Estimated by a model fitted to DFT

{"compound": "ZrO2", "space_group": "P21/c", "system": "Mo migration by the interstitial mechanism, monoclinic, charge +6", "method": "surrogate r²SCAN", "migration barrier [eV]": 2.23}
{"compound": "trigonal La2O3", "space_group": "P-3m1", "system": "migration of the Lu_La–V_La pair, hexagonal, q=-3", "method": "surrogate HSE", "migration barrier [eV]": 1.85}
{"compound": "cubic ordered Si0.5Ge0.5", "space_group": "F-43m", "system": "migration of the Co interstitial, ordered zinc-blende, q=+1", "method": "ML-estimated r²SCAN", "migration barrier [eV]": 0.6}
{"compound": "cubic MgO", "space_group": "Fm-3m", "system": "migration of the Ba interstitial, rock-salt, q=+2", "method": "ML-r²SCAN", "migration barrier [eV]": 1.83}
{"compound": "orthorhombic HfO2", "space_group": "Pca21", "system": "migration of the W interstitial, polar orthorhombic, q=0", "method": "ML-predicted r²SCAN", "migration barrier [eV]": 2.17}
{"compound": "hexagonal BeO", "space_group": "P63mc", "system": "migration of the In interstitial, wurtzite, q=+3", "method": "surrogate r²SCAN", "migration barrier [eV]": 1.72}
{"compound": "cubic Ge", "space_group": "Fd-3m", "system": "migration of the P interstitial, diamond-cubic, q=-1", "method": "ML-r²SCAN", "migration barrier [eV]": 0.62}
{"compound": "CaF2", "space_group": "Fm-3m", "system": "S migration by the vacancy mechanism, fluorite-type, on F's site, paired with a vacancy of F, charge -2", "method": "ML-HSE", "migration barrier [eV]": 3.02}
{"compound": "trigonal SiO2", "space_group": "P3221", "system": "migration of the H interstitial, α-quartz, q=+1", "method": "ML-r²SCAN", "migration barrier [eV]": 0.49}
{"compound": "cubic SiC", "space_group": "F-43m", "system": "migration of the In_C–V_C pair, 3C, q=-2", "method": "ML-estimated r²SCAN", "migration barrier [eV]": 5.4}
{"compound": "LiTaO3", "space_group": "R3c", "system": "Cd migration by the interstitial mechanism, rhombohedral, charge +2", "method": "surrogate r²SCAN", "migration barrier [eV]": 1.78}
{"compound": "cubic Ir", "space_group": "Fm-3m", "system": "migration of the Ge_Ir–V_Ir pair, fcc", "method": "surrogate r²SCAN", "migration barrier [eV]": 2.11}
{"compound": "trigonal GeO2", "space_group": "P3121", "system": "migration of the Mo interstitial, α-quartz, q=+3", "method": "ML-estimated r²SCAN", "migration barrier [eV]": 1.03}
{"compound": "Al2O3", "space_group": "R-3c", "system": "Ru migration by the interstitial mechanism, corundum, charge +4", "method": "estimated HSE", "migration barrier [eV]": 4.53}
{"compound": "cubic TiC", "space_group": "Fm-3m", "system": "migration of the Cl_C–V_C pair, rock-salt", "method": "ML-predicted r²SCAN", "migration barrier [eV]": 4.19}
{"compound": "cubic GaAs", "space_group": "F-43m", "system": "migration of the Ta interstitial, zinc-blende, q=0", "method": "surrogate HSE", "migration barrier [eV]": 1.68}